Surrogate-model predictions

With ML-estimated r2SCAN+rVV10, we obtain for Ca3BiN(110) [Pm-3m] on NaTlO2(10-14) [R-3m] a work per unit area to separate the interface into two free surfaces of 1.08 J/m².